S-Ge-Se glass (25 at.% Ge and 24 at.% Se, balance S) by an ML model of a learned potential -> density 2.82 g/cm³
Rb7Hf3MnCuTe11 [P-1] by ML-r2SCAN -> electronic permittivity by r2SCAN 5.68
Ag2S2O5 [P21/m] by ML-r2SCAN+rVV10 -> electron effective mass 1.19 m_e
Bi [R-3m], dilute Si solute by ML-r2SCAN+rVV10 -> heat of solution from its element 1.23 eV
PbSnO3/BaZrO3 heterostructure, pseudomorphic on LaScO3(001) by an ML model of a dielectric-dependent hybrid + SOC (remark: this method failed a lab check) -> hole barrier from the first layer into the second 0.84 eV
a-P0.9Ca0.1O2.35 on GaN by ML-r2SCAN with hybrid band edges (remark: a learned potential made the glass; this method failed a lab check) -> electron barrier 4.78 eV
Er10Hf5Nb3V6C24 [P4/mmm] by ML-PBEsol -> bulk modulus 204 GPa
Nb2Ti3ZnB8 [R-3m] by ML-r2SCAN -> shear modulus 187 GPa